Estimated by a model fitted to DFT

crystal & space group & system & method & remark & result \\
\hline
4H-SiC & P63mc & interstitial oxygen atom next to substitutional manganese on the carbon site & ML-HSE06 & shallow levels aren't counted & transition level above valence band (+3/+2) 0.23 eV \\
C & Fd-3m & In on C's site next to S on C's site & ML-HSE06 & - & binding energy (positive if they attract) (between neutral defects) 3.8 eV \\
GaAs & F-43m & Hf migration by the interstitial mechanism, zinc-blende, charge +2 & ML-estimated r2SCAN & - & migration barrier 1.78 eV \\
wurtzite zinc monoxide & - & Ta substituting for Zn next to S substituting for O (Ta(Zn)–S(O)) & surrogate HSE06 & - & binding energy (positive if they attract) (S_O(0) + Ta_Zn(+2) → S_O–Ta_Zn(+2)) -0.08 eV \\
tungstenite (tungsten(IV) sulfide) & P63/mmc, no. 194 & Y substituting for W next to Mg substituting for W (Y(W)–Mg(W)) & surrogate HSE06 & - & binding energy (positive if they attract) (between neutral defects) 1.43 eV \\
zincblende SiGe & - & Sb substituting for Si next to S substituting for Ge (Sb(Si)–S(Ge)), chemically ordered alloy & estimated HSE06 & - & binding energy (positive if they attract) (between neutral defects) 1.1 eV \\
θ-Al2O3 & C2/m & As on O's site next to a vacancy of O & surrogate HSE06 & shallow levels aren't counted & transition level above valence band (+3/+2) 1.24 eV \\
beta-gallium sesquioxide & - & Ti substituting for Ga next to La substituting for Ga (Ti(Ga)–La(Ga)) & estimated HSE06 & - & binding energy (positive if they attract) (La_Ga(0) + Ti_Ga(0) → La_Ga–Ti_Ga(0)) 0.05 eV \\